Estimates, from a fitted model

# ML-estimated Debye temperature [kelvin]; ML-estimated shear modulus [GPa]; ML-estimated energy of formation [eV/atom]; ML-estimated bulk modulus [gigapascals]
PrCa₄Ge₁₂: 290 33 -0.47 59
NbSnTe₂ (Fm-3m, No. 225): 180 24 -0.49 52
Cu2Fe2LaN: 310 52 -0.34 120
Ca₀.₈Mg₀.₂Co₁.₈₆Sb₂: 270 42 -0.41 70
BaCrNiAs₂: 270 37 -0.72 66
BaSi₂Os₂ (I4/mmm, No. 139): 280 58 -0.47 80
Ir₇Si₃: 310 110 -0.49 290
YbAg₀.₉₅Ti₀.₀₅Pt₄: 240 70 -0.57 180
MnTmSi: 340 63 -0.64 100
Al0.9Ga1.1O3: 720 110 -2.8 220
Fe₂.₆₄Sn₀.₉₈Si₀.₀₂P₂: 430 75 -0.36 130
Hf4Ni2B: 290 75 -0.52 160
LaCo₂B₂C: 490 75 -0.44 170
Cu₀.₉₆Ni₀.₀₄F₂: 360 30 -1.9 78
CaRu₄P₁₂: 580 100 -0.63 170